Please note that all values here are machine-learned estimates of the indicated method's results, not actual calculations or measurements. Some random noise has been added.

The binding energy (positive if they attract) (between neutral defects) that estimated DFT-HSE06 assigns to Si(As)–Ta(i) in zincblende GaAs is 1.9 eV.
If estimated r2SCAN+rVV10 is used for the Au(001)/Al-ended Nb₂AlC(0001) (211 MAX type) boundary decorated with an amount of hydrogen equivalent to 1.00 ML (remark: this method has passed no lab check, and failed one on pairs that react), the resulting relaxed interfacial work of separation is 1.81 J m-2.
The short answer is that the estimated r2SCAN+rVV10 interfacial work of separation (both surfaces relaxed, impurity retained by the one that binds it more strongly) for Zn(0001) on LiCl(001) (rock salt type) with an amount of fluorine equivalent to 0.40 ML between them (remark: this method failed a lab check: a work of adhesion's change between two substrates) is 0.6 J m-2.
The estimated DFT-HSE06 functional places the binding energy (energy cost of separating the pair) for neutral defects for a pair made of a Sc interstitial and an Au interstitial (Sc_i–Au_i) in zinc-blende Si0.5Ge0.5 (long-range-ordered alloy) at 1.8 eV.
The estimated r2SCAN+rVV10 data give the relaxed work of separation for W(110) bonded to ZrO₂(110) (polar orthorhombic hafnia structure) with 10.8 atoms of fluorine per square nanometre in between (remark: this method failed a lab check: a work of adhesion's change between two substrates) as about 1.36 J m-2.
With estimated DFT-r2SCAN, the energy of segregation (dopant at the optimal interface site minus dopant in the semiconductor) for an interface between Ni₃Ge and Si(111) containing a single silver interstitial (remark: an idealized interface) is about -1.7 eV.
Modelling the (v_O + Sc_Zn) complex in GaInO4Zn (P2/m, #10, chemically ordered alloy) with estimated DFT-HSE06, one finds that the pair binding energy (neutral defects, > 0 is attractive) is -0.13 eV.
[estimated DFT-HSE06] The association energy (> 0 is attractive) for neutral pair from neutral constituents for a complex of a substitutional selenium impurity and fluorine at an interstitial site in Si-I is about 1.30 eV.
The estimated DFT-r2SCAN value of the film-substrate work of separation (including relaxation, with the impurity remaining on the surface where it is more stable) for Cu(111) in contact with TeO₂(101) (paratellurite type) across an interface containing 1.0e15 sulfur atoms per square centimetre (remark: not checked against measurements) is about 0.20 J m-2.
Question: For Bi on Ga's site next to La on Ga's site in zinc-blende GaAs (F-43m), what is the binding energy for neutral pair from neutral constituents (isolated defects minus complex) in estimated DFT-HSE06? Answer: 0.9 eV.
Estimated vacancy-dopant cluster binding energy (amount by which the neutral cluster lies below all its isolated neutral parts) for the SSbV cluster in germanium (estimated DFT-HSE06): 4.0 eV.
The predicted binding energy of the complex (positive means attraction) for neutral pair from neutral constituents for the Ru-Ag pair (Ru_Ge–Ag_Si) in zinc-blende SiGe (an ordered alloy), using estimated DFT-HSE06, is 0.49 eV.
For the Ga-W pair (Ga_Cd–W_Cd) in zinc-blende cadmium(II) telluride, the estimated DFT-HSE06 binding energy (positive if they attract) (between neutral defects) is 0.2 eV.
Using estimated DFT-HSE06, we find that the Eb (neutral defects, isolated defects minus complex) for a Ti interstitial next to a substitutional F atom in diamond (C) is 8.8 eV.
With estimated DFT-HSE06, the complex binding energy (neutral pair from neutral constituents, energy cost of separating the pair) for the Se–Mn complex (Se_N–Mnᵢ) in zincblende boron nitride is 0.3 eV.
The estimated DFT-r2SCAN data give the bulk-to-interface transfer energy (dopant energy at the best interface site minus that in the semiconductor) for a single chlorine interstitial at the plane of contact between a-HfO₂ and Si₃Ge(001) (remark: an idealized interface; a learned potential made the glass) as -4.83 eV.
